A fitted model's guesses for materials that may not exist

## La (P6_3/mmc, #194), single zirconium impurity atom
ML-r²SCAN results
ΔH_sol (elemental solute reference): 0.65 eV

## CoCs2Te3 (I4/mmm, #139)
ML-HSE06 results
predicted bandgap: 0.20 eV

## N4Na3O12Rb (R32, #155)
ML-r²SCAN results
hole effective mass mh*: 22.4 m₀

## largely disordered AgAl on amorphous Al2O3
ML-r²SCAN results
remark: a learned potential made the glass
work of adhesion Wad for rigid separation: 1.72 J m-2

## wurtzite-derived Mg2N3P, C-on-N substitution (C_N)
ML-r²SCAN with HSE06 band edges results
remark: further charges may be stable
(+/0) CTL above the VBM: 0.22 eV

## O4ScTa (C2/m, #12)
ML-r²SCAN results
hole effective mass mh*: 4.2 m₀

## ScGa4N5 (R3m)
ML-r²SCAN results
shear modulus μ: 90 GPa

## In0.1875Ga0.8125As0.625Sb0.375–In0.5625Ga0.4375As0.1875Sb0.8125 heterointerface (substrate: GaSb(001))
ML-HSE06+SOC results
remark: this method failed a lab check
Ec(In0.5625Ga0.4375As0.1875Sb0.8125) - Ec(In0.1875Ga0.8125As0.625Sb0.375): 0.26 eV